Estimates for ideal, clean interfaces

compound  method  remark  result
rhombohedral AlF<sub>3</sub>(01-12)/tetragonal OsAl<sub>2</sub>(001)  ML-r2SCAN+rVV10  -  separation work 0.68 J m-2
cubic YP(100)/cubic Th(111)  ML-r2SCAN+rVV10  -  separation work 1.6 J m-2
Cmcm ZrSi(111) on I41md TaAs(103)  ML-r2SCAN+rVV10  -  separation work 1.99 J m-2
cubic HoN(100)/rhombohedral NaLuS<sub>2</sub>(10-14)  ML-r2SCAN+rVV10  -  separation work 0.83 J m-2
hexagonal MoC(10-10)/tetragonal BaSrTi<sub>2</sub>O<sub>6</sub>(110) [perovskite (100)]  ML-r2SCAN+rVV10  this method failed a lab check: work of separation  separation work 1.33 J m-2
NaI(100) [Fm3̄m]/Cs₂PtCl₆(100) [Fm3̄m] interface  ML-r2SCAN+rVV10  -  separation work 0.11 J m-2
I4/mcm Co2B(110) on Fdd2 Y3Ge5(010)  ML-r2SCAN+rVV10  -  separation work 3.32 J m-2
Ag(001)/Si-terminated W<sub>5</sub>Si<sub>3</sub>(110)  ML-r2SCAN+rVV10  this method has passed no lab check, and failed one on pairs that react  ideal work of separation (W<sub>sep</sub>) 2.02 J m-2
cubic HfW<sub>2</sub>(100)/cubic HoRh(100)  ML-r2SCAN+rVV10  -  separation work 5.07 J m-2
hexagonal AlB<sub>2</sub>(10-12)/TiO<sub>2</sub>(100) (P4<sub>2</sub>/mnm)  ML-r2SCAN+rVV10  this method failed a lab check: work of separation  separation work 1.27 J m-2
cubic Cu<sub>3</sub>Au(100)/orthorhombic Sc<sub>2</sub>Se<sub>3</sub>(001)  ML-r2SCAN+rVV10  this method failed a lab check: work of separation  separation work 1.34 J m-2
cubic PrCd(100)/cubic LaS(100)  ML-r2SCAN+rVV10  -  separation work 1.11 J m-2
orthorhombic Ti<sub>9</sub>Se<sub>2</sub>(010)/monoclinic TiS<sub>3</sub>(001)  ML-r2SCAN+rVV10  this method failed a lab check: work of separation  separation work 2.85 J m-2
tetragonal Ta<sub>2</sub>Se(001)/orthorhombic Ag<sub>2</sub>GeO<sub>3</sub>(001)  ML-r2SCAN+rVV10  this method failed a lab check: work of separation  separation work 0.74 J m-2
monoclinic LaNbO<sub>4</sub>(110)/tetragonal ZnP<sub>2</sub>(001)  ML-r2SCAN+rVV10  -  separation work 0.69 J m-2
hexagonal Zr(10-11)/hexagonal Re(10-11)  ML-r2SCAN+rVV10  -  separation work 5.09 J m-2